Predictions of a model fitted to DFT.

When Hf4Pd3In8 [P-4m2] is calculated with ML-r2SCAN meta-GGA, the small-sphere absorption in water over the 700–1350 nm range is 4.60 μm²/μm³.
When Y3As2Se [P-3m1] is calculated with ML-r2SCAN meta-GGA, the small-sphere absorption in water over the 700–1350 nm range is 20.9 μm²/μm³.